Surrogate-model predictions

Crystal	Space group	Case	Theory	Remark	(0/−2) defect level below the bottom of the conduction band [eV]
monoclinic hafnium dioxide	P2<sub>1</sub>/c, monoclinic	(Ti<sub>Hf</sub>–H<sub>i</sub>) defect complex	ML-estimated HSE06	shallow levels aren't counted	1.3